Estimated by a model fitted to DFT

{"compound": "GaN", "system": "interstitial iron (Fe_i) diffusion, charge state +3", "method": "surrogate r2SCAN", "migration barrier [eV]": 1.48}
{"compound": "4H-SiC", "space_group": "P6_3mc", "system": "copper-beryllium pair (Cu_i–Be_i)", "method": "estimated HSE06", "remark": "shallow levels aren't counted", "transition level below conduction band (+1/-1) [eV]": 0.42}
{"compound": "GaAs", "system": "strontium-lanthanum pair (Sr_Ga–La_Ga)", "method": "ML-predicted HSE06", "binding energy (positive if they attract) (Fermi level at the valence band's top) [eV]": 0.2}
{"compound": "monoclinic Ga2O3", "system": "yttrium-iron pair (Y_Ga–Fe_Ga)", "method": "estimated HSE06", "binding energy (positive if they attract) (between neutral defects) [eV]": 0.06}
{"compound": "monoclinic HfO2", "system": "lithium-copper pair (Li_i–Cu_i)", "method": "surrogate HSE06", "binding energy (positive if they attract) (Cu_i(+2) + Li_i(+1) → Cu_i–Li_i(+3)) [eV]": -0.28}
{"compound": "zircon-type ZrSiO4", "system": "zinc-tantalum pair (Zn_Zr–Ta_Si)", "method": "surrogate HSE06", "remark": "shallow levels aren't counted", "transition level above valence band (0/-1) [eV]": 0.91}
{"compound": "rutile (TiO2)", "system": "hafnium-silver pair (Hf_Ti–Ag_Ti)", "method": "ML-predicted HSE06", "binding energy (positive if they attract) (Ag_Ti(-3) + Hf_Ti(0) → Ag_Ti–Hf_Ti(-3)) [eV]": -0.05}
{"compound": "monoclinic ZrO2", "space_group": "P2_1/c", "system": "carbon-barium pair (C_O–Ba_Zr)", "method": "surrogate HSE06", "binding energy (positive if they attract) (Fermi level at the host's own trapped hole's level) [eV]": 0.95}
{"compound": "sinoite (Si2N2O)", "system": "titanium-fluorine pair (Ti_Si–F_O)", "method": "ML-estimated HSE06", "remark": "shallow levels aren't counted", "transition level above valence band (-1/-2) [eV]": 5.47}
{"compound": "zircon-type HfSiO4", "system": "yttrium-germanium pair (Y_Hf–Ge_Hf)", "method": "ML-HSE06", "remark": "shallow levels aren't counted", "transition level above valence band (-1/-3) [eV]": 5.18}
{"compound": "AlN", "system": "niobium-arsenic pair (Nb_Al–As_N)", "method": "estimated HSE06", "binding energy (positive if they attract) (As_N(0) + Nb_Al(0) → As_N–Nb_Al(0)) [eV]": 0.72}
{"compound": "h-BN", "space_group": "P63/mmc", "system": "Al on B's site next to interstitial vanadium (V, which isn't a vacancy)", "method": "estimated HSE06", "binding energy (positive if they attract) (between neutral defects) [eV]": 2.23}